Machine-learning estimates for real and hypothetical materials.

ML-r2SCAN+rVV10 run on C₃₈H₁₈O₁₂S₂ [P1̄, no. 2] finished: volumetric mass density = 1.66 g/cm3
ML-DFT-r2SCAN run on manganese cobalt nickel silicide MnCoNiSi [F4̄3m, no. 216] finished: volumetric mass density = 7.30 g/cm3
ML-DFT-r2SCAN run on V-Pd-Au compound VPd₄Au₃ [I4/mmm, no. 139] finished: volumetric mass density = 14.1 g/cm3
ML-r2SCAN+rVV10 run on yttrium gallium selenide YGaSe₃ [P3̄m1, no. 164] finished: volumetric mass density = 4.91 g/cm3